Within ML-r²SCAN, Rh in Co at 600 K is found to have a free energy of segregation to grain boundaries of -0.23 eV. Within ML-r²SCAN, Nb in Ni at 850 K is found to have a free energy of segregation to grain boundaries of -0.60 eV. As in Co at 650 K was studied in ML-r²SCAN, where its free energy of segregation to grain boundaries equals -0.57 eV. Cr solute in Ti at 800 K was studied in ML-r²SCAN, where its free energy of segregation to grain boundaries equals -0.19 eV.